Learned estimates of DFT results for real and hypothetical materials (not first-principles results):

[ML-r2SCAN] PbCrPuO6 (0001) (P-31c): specific surface energy = 0.35 J/m²
[ML-r2SCAN] B2Ti7O15 (100) (C2/m): specific surface energy = 0.98 J/m²
[ML-r2SCAN] Ba48Te7Rh16S (001) (C2/c): specific surface energy = 0.31 J/m²
[ML-r2SCAN] Li3MnNb4O12 (10-1) (P1): specific surface energy = 0.97 J/m²
[ML-r2SCAN] Hg8Cd7PtO16 (C2/m), (001) surface: specific surface energy = 0.49 J/m²
[ML-r²SCAN+rVV10] K3RbTaNb3Se12 (P-1), (010) surface: specific surface energy = 0.22 J/m²
[ML-r2SCAN] La3Mg5Al3B4Ru5 (010) (Fmmm): specific surface energy = 1.03 J/m²
[ML-r2SCAN] C7H7N5O3 (P-1), (214) surface: specific surface energy = 0.12 J/m²
[ML-PBEsol] ScNi3Si2 (P6/mmm), (11-21) surface: specific surface energy = 1.87 J/m²
[ML-r2SCAN] AgAu7Al2 (110) (I4/mmm): specific surface energy = 0.91 J/m²
[ML-r2SCAN] Mn2NbO3 (10-10) (P-62m): specific surface energy = 1.17 J/m²
[ML-r2SCAN] Co5Ni4B (121) (P4/m): specific surface energy = 2.30 J/m²
[ML-r²SCAN+rVV10] Pt2CdSb (310) (Fm-3m): specific surface energy = 0.77 J/m²
[ML-r2SCAN] Ba7W4O19 (001) (C2/m): specific surface energy = 0.54 J/m²
[ML-r2SCAN] Ti3Mn2Pt (101) (P4/mmm): specific surface energy = 2.40 J/m²
[ML-r2SCAN] Ac2MnFe3Ni3Ge6 (P-62m), (10-10) surface: specific surface energy = 1.23 J/m²